Calculated results with some random noise added

m-HfO2, Sn on Hf's site next to interstitial Cu / approximate HSE06 / E_B (neutral) 0.96 eV
cubic Y2O3 [Ia-3], single F atom replacing O next to an interstitial H atom / approximate HSE06 / binding energy (positive if they attract) (F_O(0) + H_i(-1) → F_O–H_i(-1)) 0.05 eV
GeO2 [P42/mnm], Cu in interstitial configuration in charge state +2, rutile, unpaired electrons: 1 / approximate r2SCAN / migration barrier (along [0 0 1]) 0.36 eV
bulk 2H-MoS2, nearest-neighbor pair of a vacant Mo site and substitutional W on the Mo sublattice / approximate HSE06 (remark: W_Mo–v_Mo(-3) may not be converged) / transition level above valence band (-2/-3) 1.46 eV
bulk hexagonal BN, Mg on B's site / approximate HSE06 / E(+1/0) − E_VBM 1.08 eV
wurtzite AlN, Hf on Al's site next to Sc on Al's site / approximate HSE06 / complex binding energy, Hf_Al(-1) + Sc_Al(0) → Hf_Al–Sc_Al(-1) 0.99 eV
α-quartz SiO2, Al on Si's site next to Ga on Si's site / approximate HSE06 / stabilization energy of the pair in Al_Si(-1) + Ga_Si(0) → Al_Si–Ga_Si(-1) 0.53 eV
diamond cubic Si, extra, interstitial fluorine atom beside germanium at a silicon site / approximate HSE06 / complex binding energy for total charge +1 0.16 eV
beta-Si3N4, complex of the Ge_Si substitutional defect and the Hf-on-Si substitution at nearest-neighbour separation / approximate HSE06 / pair binding energy for a Fermi level at the valence band's top 0.25 eV
beta-Ga2O3 [C2/m], 1NN complex of a vacant O site with Ti at a site normally held by Ga / approximate HSE06 / fixed-charge binding energy (q = +1) -0.32 eV
aluminum, vacancy-mediated vanadium diffusion on the Al sublattice / approximate DFT (r2SCAN) / E_mig for 3D diffusion 2.25 eV
CoSi2 [Fm-3m], Pd hopping via vacancies, fluorite-type, on Co's site, paired with a vacancy of Co / approximate r2SCAN / diffusion barrier (in all three dimensions) 2.49 eV
rutile TiO2, Al on Ti's site next to Mg on Ti's site / approximate HSE06 (remark: sensitive to the host's soft mode; the host may rearrange around Al_Ti–Mg_Ti(+1)) / binding energy (attraction positive) for Al_Ti(+1) + Mg_Ti(0) → Al_Ti–Mg_Ti(+1) 0.5 eV
rutile SnO2, complex of substitutional F on the O sublattice and Sb at a Sn site / approximate HSE06 / binding energy (positive if they attract) (F_O(+1) + Sb_Sn(+1) → F_O–Sb_Sn(+2)) -0.3 eV
hexagonal La2O3, mobile interstitial Ta in the +5 charge state / approximate r2SCAN / migration barrier (within the (0 0 1) plane) 1.86 eV
HfSiO4 [I41/amd], +2 state of Mg in interstitial configuration, zircon-type / approximate r2SCAN / energy barrier for diffusion (excluding formation) (along [0 0 1]) 0.42 eV
monoclinic ZrO2 [P21/c], vacancy on the O site beside Ga substituting for Zr / approximate HSE06 / binding energy (positive if they attract) (Fermi level at the conduction band's bottom) 1.02 eV
diamond-cubic Ge [Fd-3m], N-on-Ge substitution with interstitial O as its nearest neighbour / approximate HSE06 / defect-pair binding energy for N_Ge(+1) + O_i(0) → N_Ge–O_i(+1) 0.62 eV
GaN [P63mc], S_i with charge 0, wurtzite / approximate HSE06 / diffusion barrier (within the (0 0 1) plane) 1.17 eV
alpha-Al2O3 [R-3c], F-on-O substitution immediately neighbouring Ca occupying one Al site / approximate HSE06 / 0/-2 charge-state transition energy above the VBM 7.45 eV
bixbyite In2O3 [Ia-3], single H interstitial directly beside Mo substituting for In / approximate HSE06 / neutral-state association energy -0.47 eV
zinc-blende GaSb, Zn_Ga-V_Sb complex / approximate HSE06 (remark: v_Sb can rearrange into a lower defect) / stabilization energy of the pair in Zn_Ga(-1) + v_Sb(+1) + 2 h⁺ → Zn_Ga–v_Sb(+2) 1.36 eV
crystalline InGaZnO4, with Ga and Zn ordered in rows, Li on Zn's site next to a vacancy of Zn / approximate HSE06 (remark: the host may rearrange around Li_Zn–v_Zn(0); the host may rearrange around v_Zn(+1); a lower state of v_Zn(+1) may be missing) / binding energy of the pair in charge state 0 0.72 eV
zinc-blende ZnSe, Al_Zn substitutional defect adjacent to the Li_Zn substitutional defect / approximate HSE06 / binding energy (Fermi level at the conduction band's bottom) 0.54 eV
rock-salt MgO, O monovacancy as a nearest neighbour of one B atom in place of a host Mg atom / approximate HSE06 (remark: B_Mg–v_O can rearrange into a lower defect) / defect-pair binding energy for B_Mg(+1) + v_O(+1) → B_Mg–v_O(+2) 0.5 eV
HfZrO4 [Pc], In interstitial [+3], ordered ferroelectric / approximate HSE06 (remark: r2SCAN's barrier changed by +0.40 eV from the smaller supercell to the larger, so it may not be converged in the cell's size) / migration barrier (along [1 0 0]) 2.38 eV
zinc-blende InP, Cd_In-P_In pair / approximate HSE06 / +1/0 charge-state transition energy above the VBM 1.03 eV
zinc-blende GaAs [F-43m], nearest-neighbour configuration of a single Ga vacancy and Te on the As sublattice / approximate HSE06 (remark: v_Ga can rearrange into a lower defect) / fixed-charge binding energy (q = 0) 0.84 eV
WSe2 [P63/mmc], Cr migration by the interstitial mechanism, bulk 2H, charge +1, unpaired electrons: 5 / approximate r2SCAN / migration barrier (within the (0 0 1) plane) 0.11 eV
zircon, ZrSiO4, F_O-F_O complex / approximate HSE06 (remark: F_O–F_O(0) has rearranged away from the named sites; the host may rearrange around F_O–F_O(0)) / transition level above valence band (+2/0) 5.37 eV
3C-SiC, nearest-neighbour configuration of B occupying one C site and a vacant C site / approximate HSE06 / fixed-charge binding energy for B_C(-1) + v_C(+1) → B_C–v_C(0) 1.08 eV
TaN [P-6m2], P(N) diffusing via V(N), WC-type / approximate r2SCAN / diffusion barrier (within the (0 0 1) plane) 4.82 eV